# Learned estimates of DFT results for real and hypothetical materials

ML-r²SCAN gives RhPdPt2 (R-3m, rhombohedral) an absorptive part ε_2 of the complex permittivity for 633 nm light of 24.

ML-r2SCAN+rVV10 predicts that ScSnSe3 (Cmc2_1, orthorhombic) has an absorptive part ε_2 of the complex permittivity for 633 nm light of 5.

ML-r²SCAN predicts that La4Al6Fe15Si3Ge4 (P1, triclinic) has an absorptive part ε_2 of the complex permittivity for 633 nm light of 19.

ML-r²SCAN gives Sc4AgAu5 (P4/mmm, tetragonal) an absorptive part ε_2 of the complex permittivity for 633 nm light of 8.

ML-r²SCAN predicts that Ti2Co2Cu2InGa (P-4m2) has an absorptive part ε_2 of the complex permittivity for 633 nm light of 18.

ML-r²SCAN gives Sr2Ni3Ir (R-3m, rhombohedral) an absorptive part ε_2 of the complex permittivity for 633 nm light of 17.

ML-r²SCAN predicts that Ti6TaO12 (R-3, rhombohedral) has an absorptive part ε_2 of the complex permittivity for 633 nm light of 3.

ML-r²SCAN predicts that La2RuIr3In4 (P-4m2) has an absorptive part ε_2 of the complex permittivity for 633 nm light of 22.

ML-r²SCAN predicts that NbPd2Pt (Pmmn, orthorhombic) has an absorptive part ε_2 of the complex permittivity for 633 nm light of 32.

ML-r²SCAN gives YCoPdSi2 (I-4m2, tetragonal) an absorptive part ε_2 of the complex permittivity for 633 nm light of 14.

ML-r²SCAN gives AuSi5 (Cmmm) an absorptive part ε_2 of the complex permittivity for 633 nm light of 18.

ML-r2SCAN+rVV10 gives MnIn4HfSe8 (R3m) an absorptive part ε_2 of the complex permittivity for 633 nm light of 3.

ML-r²SCAN predicts that Hf2MnNi (Fm-3m, cubic) has an absorptive part ε_2 of the complex permittivity for 633 nm light of 20.

ML-r²SCAN predicts that La2Ir3PtAl4 (P-4m2) has an absorptive part ε_2 of the complex permittivity for 633 nm light of 19.

ML-r²SCAN gives La3Au2Tl9 (Immm) an absorptive part ε_2 of the complex permittivity for 633 nm light of 23.

ML-r²SCAN predicts that TaHf2Al2 (P4/mbm) has an absorptive part ε_2 of the complex permittivity for 633 nm light of 14.

ML-r²SCAN predicts that LaBi3Pt8 (R3m, rhombohedral) has an absorptive part ε_2 of the complex permittivity for 633 nm light of 28.

ML-r²SCAN gives MgNi2RhC (P4/mmm, tetragonal) an absorptive part ε_2 of the complex permittivity for 633 nm light of 18.

ML-r²SCAN gives Ca3Sc3Al5Pd4Au2 (C2/m) an absorptive part ε_2 of the complex permittivity for 633 nm light of 14.

ML-r²SCAN gives Gd2FeSi3 (P6/mmm, hexagonal) an absorptive part ε_2 of the complex permittivity for 633 nm light of 19.

ML-r²SCAN predicts that LaY3Mn16B4 (P6/mmm) has an absorptive part ε_2 of the complex permittivity for 633 nm light of 20.

ML-r²SCAN predicts that Y4NbAl12 (Im-3m, cubic) has an absorptive part ε_2 of the complex permittivity for 633 nm light of 24.

ML-r²SCAN predicts that Ba2Ag3AuSi4 (P-4m2, tetragonal) has an absorptive part ε_2 of the complex permittivity for 633 nm light of 10.

ML-r²SCAN gives Ba2Zn3Cr5 (P-4m2, tetragonal) an absorptive part ε_2 of the complex permittivity for 633 nm light of 15.

ML-r²SCAN gives YSbO (C2/m, monoclinic) an absorptive part ε_2 of the complex permittivity for 633 nm light of 8.

ML-r²SCAN predicts that CoNiP6 (C2/m, monoclinic) has an absorptive part ε_2 of the complex permittivity for 633 nm light of 14.

ML-r²SCAN predicts that Ge5WY2 (P-4m2, tetragonal) has an absorptive part ε_2 of the complex permittivity for 633 nm light of 23.

ML-r²SCAN gives UPt2Si2 (I4/mmm, tetragonal) an absorptive part ε_2 of the complex permittivity for 633 nm light of 17.

ML-r²SCAN gives MgPt4Zn2Sn (R-3, rhombohedral) an absorptive part ε_2 of the complex permittivity for 633 nm light of 13.

ML-r²SCAN predicts that Y3MgGa (Cmcm, orthorhombic) has an absorptive part ε_2 of the complex permittivity for 633 nm light of 20.

ML-r2SCAN+rVV10 predicts that GaSi6Se8 (R-3) has an absorptive part ε_2 of the complex permittivity for 633 nm light of 2.

ML-r²SCAN gives Y2Ir3PtSi4 (P-4m2) an absorptive part ε_2 of the complex permittivity for 633 nm light of 15.